Machine-learning estimates, not calculations

According to ML-estimated r²SCAN+rVV10, Fm-3m TiN(100) on C2/m Ni3Sn4(100) has a work of separation of 2.14 J/m².

At the ML-estimated r²SCAN+rVV10 level, I-43m Li3NbO4(100) on Fm-3m CaS(100) shows a work of separation of 0.58 J/m².

According to ML-estimated r²SCAN+rVV10, the Hf(10-11) (P6$_{3}$/mmc)/YCuS$_{2}$(100) (Pnma) interface (remark: this method failed a lab check: work of separation) has a work of separation of 1.85 J/m².

According to ML-estimated r²SCAN+rVV10, Ni(111) on HfO2(001) (tetragonal zirconia structure) (remark: this method failed a lab check: a work of adhesion's change between two substrates) has a work of separation of 1.37 J/m².

At the ML-estimated r²SCAN+rVV10 level, the W(110) (Im-3m)/CaPtF$_{6}$(01-12) (R-3) interface (remark: this method failed a lab check: work of separation) shows a work of separation of 2.1 J/m².

According to ML-estimated r²SCAN+rVV10, the V$_{8}$N(100) (P4$_{2}$/mnm)/ZrH$_{2}$(101) (I4/mmm) interface has a work of separation of 3.58 J/m².

According to ML-estimated r²SCAN+rVV10, the Co$_{2}$Si(001) (Pnma)/BaAg$_{5}$(0001) (P6/mmm) interface has a work of separation of 2.22 J/m².

According to ML-estimated r²SCAN+rVV10, Pm-3m HoRh(111) on Pm-3m MgAu(111) has a work of separation of 3.18 J/m².

At the ML-estimated r²SCAN+rVV10 level, Pm-3m HoRh(100) on P63/mmc Nb2AlC(0001) shows a work of separation of 4.59 J/m².

At the ML-estimated r²SCAN+rVV10 level, P63/mmc V2AlC(0001) on P63/mmc Pm(0001) shows a work of separation of 3.34 J/m².

According to ML-estimated r²SCAN+rVV10, the HoHg(110) (Pm-3m)/InGaAs$_{2}$(100) (P-4m2) [zincblende (110)] interface (remark: this method failed a lab check: work of separation) has a work of separation of 1.76 J/m².

According to ML-estimated r²SCAN+rVV10, the Mg(10-10) (P6$_{3}$/mmc)/Cs(110) (Im-3m) interface has a work of separation of 0.57 J/m².

According to ML-estimated r²SCAN+rVV10, the Cu(100) (Fm-3m)/MgSiN$_{2}$(010) (Pna2$_{1}$) interface (remark: this method failed a lab check: work of separation) has a work of separation of 1.67 J/m².

According to ML-estimated r²SCAN+rVV10, the VNi$_{3}$(101) (I4/mmm)/KPrO$_{2}$(0001) (R-3m) interface (remark: this method failed a lab check: work of separation) has a work of separation of 0.69 J/m².

According to ML-estimated r²SCAN+rVV10, the Sr(0001) (P6$_{3}$/mmc)/Ni$_{3}$P(110) (I-4) interface has a work of separation of 2.13 J/m².

According to ML-estimated r²SCAN+rVV10, the Ba$_{2}$Nb$_{5}$O$_{9}$(001) (P4/mmm)/CuI(110) (F-43m) interface (remark: this method failed a lab check: work of separation) has a work of separation of 0.7 J/m².

According to ML-estimated r²SCAN+rVV10, Pnma Cr3C(011) on Pm-3m NdHg(110) has a work of separation of 3.19 J/m².

According to ML-estimated r²SCAN+rVV10, Fd-3m PrMg2(111) on Pm-3m SrHg(110) has a work of separation of 1.39 J/m².

According to ML-estimated r²SCAN+rVV10, Pnma Sb2S3(100) on Fm-3m Na2Se(110) has a work of separation of 0.31 J/m².

At the ML-estimated r²SCAN+rVV10 level, Pn-3m SiC2N4(100) on P-421m BaS3(001) shows a work of separation of 1.25 J/m².

According to ML-estimated r²SCAN+rVV10, the Y$_{5}$Ge$_{3}$(0001) (P6$_{3}$/mcm)/GaGeTe(0001) (R-3m) interface (remark: this method failed a lab check: work of separation) has a work of separation of 0.99 J/m².

At the ML-estimated r²SCAN+rVV10 level, Pm-3m ErMg(111) on Pnnm PtGe2(101) shows a work of separation of 3.11 J/m².

At the ML-estimated r²SCAN+rVV10 level, P-3m1 TiSe2(0001) on Fm-3m YP(100) shows a work of separation of 0.66 J/m².

According to ML-estimated r²SCAN+rVV10, the TiAl(001) (P4/mmm)/DyH$_{2}$(110) (Fm-3m) interface has a work of separation of 2.13 J/m².

At the ML-estimated r²SCAN+rVV10 level, the Cu(100) (Fm-3m)/CaMg$_{2}$N$_{2}$(0001) (P-3m1) interface (remark: this method failed a lab check: work of separation) shows a work of separation of 1.34 J/m².

According to ML-estimated r²SCAN+rVV10, the HgF$_{2}$(110) (Fm-3m)/MnF$_{2}$(100) (P4$_{2}$/mnm) interface has a work of separation of 0.71 J/m².

According to ML-estimated r²SCAN+rVV10, the Zr$_{5}$Te$_{6}$(10-10) (P-3m1)/Pt$_{2}$Te$_{3}$(0001) (R-3m) interface has a work of separation of 0.37 J/m².

According to ML-estimated r²SCAN+rVV10, Im-3m Mo(110) on Fm-3m NdTe(100) has a work of separation of 2.22 J/m².

According to ML-estimated r²SCAN+rVV10, the Co$_{2}$FeSi(111) (Fm-3m)/Ge(111) (Fd-3m) interface (remark: this method failed a lab check: work of separation) has a work of separation of 3.34 J/m².

According to ML-estimated r²SCAN+rVV10, the TmIn$_{3}$(111) (Pm-3m)/PbO(100) (Pbcm) interface (remark: this method failed a lab check: work of separation) has a work of separation of 0.53 J/m².

At the ML-estimated r²SCAN+rVV10 level, the IrO$_{2}$(100) (P4$_{2}$/mnm)/CoSi(110) (P2$_{1}$3) interface shows a work of separation of 3.66 J/m².

At the ML-estimated r²SCAN+rVV10 level, Pd(111)/N-terminated Ta$_{2}$N(0001) (remark: this method has passed no lab check, and failed one on pairs that react) shows a work of separation of 2.51 J/m².